A fitted model's guesses.

a-Nb0.8Ba0.2O2.2 in contact with 4H-SiC by ML-r²SCAN with hybrid band edges (remark: a learned potential made the glass; this method failed a lab check) → conduction-band offset (insulator minus the semiconductor) -0.16 eV
SrCa6Rh (space group C2/c), (11-1) surface by ML-DFT-r2SCAN → work function φ 2.69 eV